Properties predicted by machine learning for real and hypothetical materials

| crystal | space group | theory | stiffness matrix element C13 [GPa] |
|---|---|---|---|
| Na3CoH6 | Pnma, #62 | ML-r²SCAN | 17 |
| La2PbRu3 | Fmmm, #69 | ML-r²SCAN | 72 |
| Cr2WGe | Pbcn, #60 | ML-r²SCAN | 75 |
| Zr6MnCu | I4/mmm, #139 | ML-r²SCAN | 80 |
| LaHfTa4Nb9N21 | Cm | ML-r²SCAN | 139 |
| Sr5Sb2N6 | C2/c, #15 | ML-r²SCAN | 34 |
| NaAc(TeO3)2 | I-42d, #122 | ML-r²SCAN+U | 25 |
| YCrNi3C3 | I4/mmm | ML-r²SCAN | 115 |
| La3YbYMn2Al12Si13 | Pmmn, #59 | ML-r²SCAN | 46 |
| Ba15In3Si6Ag6Ir10 | I4/mcm, #140 | ML-r²SCAN | 29 |
| Rb3V5O14 | P31m | ML-r²SCAN | 17 |
| SrPtO2Si | I4mm, #107 | ML-r²SCAN | 74 |
| HfTaCo2Rh2Zn2 | P-4m2 | ML-r²SCAN | 164 |
| MgRh8 | I4/mmm | ML-r²SCAN | 177 |
| Y6Ga9Pd2Pt | Pmm2, #25 | ML-r²SCAN | 53 |
| CaPtF6 | C2, #5 | ML-r²SCAN | 26 |
| MgCu8In3 | P-3, #147 | ML-r²SCAN | 69 |
| RhSbSe | Pca21, #29 | ML-r²SCAN | 61 |
| Ba2CaPd3Bi4 | P-4m2 | ML-r²SCAN+rVV10 | 48 |
| Y3Al3Zn2 | R3m, #160 | ML-r²SCAN | 38 |
| Ca2Ti6Nb2Ni6RhC9 | R3m, #160 | ML-r²SCAN | 96 |
| Ca2MgSi3 | Fmmm, #69 | ML-r²SCAN | 31 |
| Zr2NiGa3 | Cm, #8 | ML-r²SCAN | 72 |
| LaZn9Ti2 | I41/amd | ML-r²SCAN | 57 |